Properties predicted by machine learning (not first-principles results):

[ML-r²SCAN] CrLi₄SbO₆ (C2), neutral missing O atom, oxygen-rich environment: formation energy = 4.30 eV
[ML-r2SCAN+rVV10] MgGaSbS (R3m), neutral Mg vacancy, Mg-rich: formation energy = 3.11 eV
[ML-r²SCAN] TiLi₂N₂ (Ibca), neutral missing N atom, nitrogen-rich environment: formation energy = 4.16 eV
[ML-r²SCAN] Cr₂CaO₄ (Fd3̄m), neutral missing O atom, oxygen-rich environment: formation energy = 5.58 eV
[ML-r²SCAN] Be2TiO4 (P4122), neutral Be vacancy, Be-rich: formation energy = 8.09 eV
[ML-r²SCAN] ZrCuO₃ (C2/m), neutral missing O atom, oxygen-rich environment: formation energy = 2.98 eV
[ML-r2SCAN+rVV10] WPb₂O₅ (P1̄), neutral missing O atom, oxygen-rich environment: formation energy = 4.28 eV
[ML-r²SCAN] Hf15WO9N16 (R3), neutral N vacancy, N-rich: formation energy = 2.69 eV
[ML-r²SCAN] CaY (R-3m), neutral Ca vacancy, Ca-rich: formation energy = 1.32 eV
[ML-r²SCAN] GaRhLa (Pnma), neutral missing Ga atom, gallium-rich environment: formation energy = 1.91 eV
[ML-r2SCAN+rVV10] IrRh₂Si₂Sb (P6₃/mmc), neutral missing Ir atom, iridium-rich environment: formation energy = 1.70 eV
[ML-r²SCAN] Ir₄BaSi₄ (I4/m), neutral missing Ba atom, barium-rich environment: formation energy = 3.40 eV
[ML-r²SCAN] InTi₃C (Pm3̄m), neutral missing Ti atom, titanium-rich environment: formation energy = 2.67 eV
[ML-r²SCAN] Au₂PtRh (Imm2), neutral missing Au atom, gold-rich environment: formation energy = 0.74 eV
[ML-r²SCAN] ScGa3 (R-3m), neutral Sc vacancy, Sc-rich: formation energy = 2.21 eV
[ML-r²SCAN] Cu₂SrSi₂ (I4/mmm), neutral missing Sr atom, strontium-rich environment: formation energy = 3.95 eV